{"compound": "C17H14N4OS", "space_group": "#2", "method": "ML-rev-vdW-DF2", "predicted band gap [eV]": 2.2}
{"compound": "Mg3Zr in contact with Al2O3, interfacial oxygen 7 nm⁻²", "method": "ML-r2SCAN", "remark": "a learned potential made the glass; this method failed a lab check", "effective work function [eV]": 3.3}
{"compound": "indium nitride In2N", "space_group": "#166", "system": "(10-14) slab", "method": "ML-r2SCAN+rVV10", "work function [eV]": 4.0}
{"compound": "bismuth indium bromide BiInBr6", "space_group": "#5", "system": "at 300 kelvin", "method": "ML-r2SCAN+rVV10", "isotopically pure lattice thermal conductivity [W/(m K)]": 0.6}
{"compound": "NiAl(110) on top of corundum-type Ga2O3(0001)", "method": "ML-r2SCAN+rVV10", "remark": "this method failed a lab check", "work of separation [J/m²]": 1.5}
{"compound": "KNbO3/AgTaO3 heterojunction, (001) orientation, at the in-plane lattice constant of La0.5Y0.5AlO3", "method": "an ML model of a dielectric-dependent hybrid+SOC", "remark": "this method failed a lab check", "hole barrier from the first layer into the second [eV]": -0.8}
{"compound": "GaN5Si3", "space_group": "#176", "system": "antisite gallium on the silicon sublattice, growth conditions giving the lowest defect formation energy", "method": "ML-r2SCAN with HSE06 band edges", "remark": "further charges may be stable", "formation energy with Fermi level in mid gap [eV]": 0.7}
{"compound": "amorphous Ge22As16Sb15Se47", "method": "ML-r2SCAN+rVV10", "remark": "a learned potential made the glass", "formation energy [eV/atom]": -0.1}
{"compound": "Ba2Ga3Ir5Os8Sc", "space_group": "#1", "method": "ML-r2SCAN", "plasma frequency [eV]": 2.3}
{"compound": "ordered LaSb0.5As0.5", "space_group": "#122", "system": "As and Sb on each other's sites, charge: 0", "method": "ML-r2SCAN+rVV10", "energy to exchange two nearby atoms [eV]": 0.0}
{"compound": "I4/mcm Ni2B(211) on P63/mmc V2AlC(0001)", "method": "ML-r2SCAN+rVV10", "remark": "this method failed a lab check", "work of separation [J/m²]": 5.5}
{"compound": "TiIr in contact with GaAs(001)", "method": "ML-r2SCAN with HSE06 band edges", "remark": "this method failed a lab check", "electron barrier [eV]": 0.5}